amorphous La86Ga14 oxide; ML-r2SCAN with HSE06's shift (remark: a learned potential made the glass; this method failed a lab check); predicted Tauc gap: 4.88 eV
Cr3N (C222_1), Va_Cr[0] center, Cr-rich conditions; ML-r2SCAN meta-GGA; defect formation energy: 1.19 eV